Properties predicted by machine learning for known or invented materials (not first-principles results)

ML-r2SCAN with HSE06 band edges run on YGa6/GaN (0001) Schottky contact (remark: this method failed a lab check) finished: n-type barrier height = 0.87 eV
ML-r²SCAN run on FeCuTa2 [P4/nmm], (100) surface finished: surface energy per unit area = 2.67 J/m²
an ML model of a dielectric-dependent hybrid + spin-orbit coupling run on interface of β-AlIn0.25Ga0.75O3 with β-AlGaO3, coherently strained to (010)-oriented β-AlGaO3 (remark: this method failed a lab check) finished: valence band lineup (first layer measured from the second layer) = -0.04 eV
ML-DD-RSH-CAM run on Li3BiS3 [P21/c, No. 14], sulfur vacancy (V_S) (remark: further charges may be stable) finished: acceptor ionization energy (0/1-) = 3.19 eV
ML-HSE06 run on C29H28O4 [I-4, No. 82] finished: estimated VBM–CBM gap = 4.59 eV
ML-r2SCAN+rVV10 run on (100)-oriented Sm3Ni3Sb4 surface [I-43d, No. 220] finished: workfunction = 3.84 eV
ML-r2SCAN+rVV10 run on Y6GeAs3Se2 [Im-3m] finished: estimated VBM–CBM gap = 0.00 eV
ML-HSE06 run on CsMoO(PO4)Cl [P4/nmm] finished: ion-clamped dielectric constant = 2.85